Surrogate-model predictions for known or invented materials.

Within ML-HSE06, Ca4AuSb3 in P21/c is found to have a predicted bandgap of 0.86 eV.